Machine-learning estimates, not calculations

δ-Ni2Si(100) on cubic Na2Se(110) | ML-r2SCAN+rVV10 (remark: this method failed a lab check: work of separation) | work of separation per unit area: 1.2 J/m2
fcc Co(111) on hexagonal MnBi(10-10) | ML-r2SCAN+rVV10 | work of separation per unit area: 2.4 J/m2
Fm-3m Ir(111) on P-3m1 Sc2C(0001) | ML-r2SCAN+rVV10 | work of separation per unit area: 4.86 J/m2
tetragonal Hf5Te4(110) on tetragonal Pd4S(100) | ML-r2SCAN+rVV10 | work of separation per unit area: 2.49 J/m2